Surrogate-model predictions

TmAu(110) covered by Nb(100) / surrogate r²SCAN+rVV10 / ideal work of separation 2.88 J/m2
Fm-3m BaO(100) on Cmce KO(110) / surrogate r²SCAN+rVV10 / ideal work of separation 0.42 J/m2
Sn(101) covered by ErMg(110) / surrogate r²SCAN+rVV10 / ideal work of separation 2.14 J/m2
ScAlN2(110) [wurtzite (10-10)] covered by V(110) / surrogate r²SCAN+rVV10 (remark: this method failed a lab check: work of separation) / ideal work of separation 2.78 J/m2
Pd(111) on Sn-ended Ti2SnC(0001) (211 MAX structure) / surrogate r²SCAN+rVV10 (remark: this method has passed no lab check, and failed one on pairs that react) / ideal work of separation 3.66 J/m2
Rh(001) on top of In2O3(11−20) (corundum type) / surrogate r²SCAN+rVV10 (remark: this method failed a lab check: a work of adhesion's change between two substrates) / ideal work of separation 2 J/m2
Li3TaO4(001) covered by Mo2N(001) / surrogate r²SCAN+rVV10 (remark: this method failed a lab check: work of separation) / ideal work of separation 2.74 J/m2
PdGa(111) covered by Zr5Te6(10-10) / surrogate r²SCAN+rVV10 / ideal work of separation 1.97 J/m2
Cmcm MgTi2O5(001) on P63/mmc BaNiO3(10-10) / surrogate r²SCAN+rVV10 / ideal work of separation 0.91 J/m2
I4/mmm SnF4(001) on R-3m AgInO2(01-12) / surrogate r²SCAN+rVV10 / ideal work of separation 0.38 J/m2
ScPt(111) covered by PrHg(111) / surrogate r²SCAN+rVV10 / ideal work of separation 2.66 J/m2
W2C(010) covered by TiTc(110) / surrogate r²SCAN+rVV10 / ideal work of separation 5.27 J/m2